# Machine-learning estimates for possibly hypothetical materials

Calculations on a film of PrSF(001) (P4/nmm) on BaZrN$_2$(001) (P4/nmm) with ML-r2SCAN+rVV10 with HSE06 band edges (remark: 4f levels left out) yield a VBO (film relative to the substrate) of -2.07 eV.
Calculations on In on Sr's site in SrRb2MgV2O8 (space group P-3) with ML-r2SCAN with HSE06 band edges (remark: further charges may be stable) yield a transition level ε(0/-) measured from the VBM of 3.82 eV.